# Properties predicted by machine learning for materials that may not exist (not first-principles results)

The (13-1) surface plane of monoclinic Ca2Ni2Al [C2/c, #15] was studied in ML-DFT-r2SCAN, where its surface energy σ equals 1.03 J/m². a PtBi contact on AlN(000-1) was studied in ML-r2SCAN with HSE06 band edges (remark: this method failed a lab check), where its n-type Schottky barrier height equals 3.74 eV. amorphous silicon niobium calcium oxynitride (Nb/(Si+Nb+Ca) = 0.18, Ca/(Si+Nb+Ca) = 0.05, N/(N+O) = 0.19) was studied in ML-r2SCAN+rVV10 (remark: a learned potential made the glass), where its ΔE_f equals -2.54 eV atom⁻¹. the Bi(01-12)/1L-PdS2 contact was studied in ML-r2SCAN+rVV10 with HSE06 band edges (remark: this method failed a lab check), where its n-type Schottky barrier height equals 0.46 eV. Within ML-DFT-r2SCAN, monoclinic Sc3Y3N5 [P2_1/m, #11] is found to have a formation enthalpy of -1.91 eV atom⁻¹. Within ML-r2SCAN+rVV10, a tetragonal IrO2(110)/tetragonal BaTe3(001) junction (remark: this method failed a lab check) is found to have a separation work of 1.56 J/m². Interstitial Li in Al2SbAs [I-42d] was studied in an ML model of the study of a defect (r2SCAN+rVV10, against HSE06's band edges) (remark: further charges may be stable), where its defect formation enthalpy at mid-gap E_F under the growth conditions most favourable to the defect equals 0.46 eV. GaN with an a-Sr0.7Si0.3O0.95N0.24 overlayer was studied in ML-r2SCAN with hybrid band edges (remark: a learned potential made the glass; this method failed a lab check), where its conduction band offset (insulator relative to the semiconductor) equals 1.33 eV.